Calculated results with some random noise added

## c-Si, single In atom replacing Si directly beside Cu at an interstitial site
approximate HSE06 results
remark: at or just beyond a band edge in HSE06
+1/0 transition level relative to the CBM (downward): 1.5 eV

## polar orthorhombic HfO2, La on Hf's site next to Ta on Hf's site
approximate HSE06 results
remark: some electrons of La_Hf–Ta_Hf(-4) may be the host's own; La_Hf–Ta_Hf(-4) may not be converged; some electrons of La_Hf–Ta_Hf(-5) may be the host's own; La_Hf–Ta_Hf(-5) may not be converged
transition level below conduction band (-4/-5): 0.4 eV